To the reader: each result here is what a machine-learned model estimates the named functional would give, not a calculation or measurement. Some random noise has been added.

Estimated segregation energy (best interface site versus semiconductor bulk, negative values favour pile-up) for the La/Ge(111) heterointerface hosting the H_i defect (remark: an idealized interface) (estimated DFT (r2SCAN)): -1.7 eV.
The estimated DFT (r2SCAN) functional places the best-site segregation energy for nitrogen at an interstitial site at the interface between Hf5Ge3 (Mn5Si3 type) and Si(001) (remark: an idealized interface) at -2.3 eV.
For reference, the estimated DFT (r2SCAN) interface segregation energy (lowest-energy interface site minus semiconductor bulk site) for Mo on Si(111) with an extra nitrogen atom between lattice sites at the interface (remark: an idealized interface) is -1.50 eV.
As for arsenic at a site normally held by Si in the interfacial region of NbGe2 (CrSi2 type)/Si(001) (remark: an idealized interface), the segregation energy (energy change on moving the dopant from inside the semiconductor to its most stable interface site) with estimated DFT (r2SCAN) comes out at -0.4 eV.
The entry for tellurium occupying one Si site at the interface that Si(001) forms with a-Hf2La2O7 (remark: an idealized interface; a learned potential made the glass) records the estimated DFT (r2SCAN) segregation energy (negative when the best interface site is more stable than a site inside the semiconductor) as -0.6 eV.
As for arsenic at a site normally held by Si at the buried interface of Zr6FeAl2-covered Si(001) (remark: an idealized interface), the energy of segregation (dopant at the optimal interface site minus dopant in the semiconductor) with estimated DFT (r2SCAN) comes out at -1.6 eV.
The estimated DFT (r2SCAN) value of the bulk-to-interface segregation energy for a single lithium interstitial where CaGe (CrB type) meets Si(110) (remark: an idealized interface) is -0.78 eV.
Note on one vanadium atom in an interstitial position at the plane of contact between TiPdGe (relaxed from COD 8102974) and Si(001) (remark: an idealized interface): solute segregation energy (energy with the dopant at its preferred interface site less that with it in the semiconductor) with estimated DFT (r2SCAN) is about -2.35 eV.
At the estimated DFT (r2SCAN) level, the interfacial segregation energy for Zr2Si on Si(111) with interstitial manganese at the interface (remark: an idealized interface) is about -1.73 eV.
